Task: estimate the ML-r²SCAN result for Y4GePSe2 (P2/m).
Answer: N(EF) 0.219 per eV per atom

Task: estimate the ML-r²SCAN result for NaSrCd2F8 (Pmmm).
Answer: average phonon frequency ⟨ω⟩ 204 cm^-1

Task: estimate the ML-HSE06 result for Ra4LaNb2BiO12 (I4/m).
Answer: estimated Eg^dir 3.76 eV

Task: estimate the ML-r2SCAN+rVV10 result for Pnma PtSi(101) on Pnma LaScO3(100).
Answer: interface dipole potential step ΔV 1.78 eV